Estimates, from a fitted model

# ML-estimated band gap [eV]; ML-estimated Young modulus [GPa]; ML-estimated thermal conductivity [W/(cm K)]; ML-estimated bulk modulus [GPa]
Rb2ZrBr6: 3.4, 18.1, 0.0058, 13.1
Ge₀.₉Sn₀.₁Te: 0.62, 49.3, 0.0124, 35.3
LiK₃P₂O₇: 7.2, 50, 0.0117, 37.4
H₀.₅V₀.₉₂Ti₀.₀₈O₂ (space group #43): 0.9, 163, 0.0323, 145
PrLiF₄: 9.7, 88, 0.0371, 78
InSbSe: 1.1, 31.9, 0.0161, 23.6
Ba₁.₉₄Mn₀.₀₆SrWO₆: 3.0, 116, 0.0177, 116
Ba₀.₉₉Eu₀.₀₁NiO₃: 1.4, 81, 0.0334, 91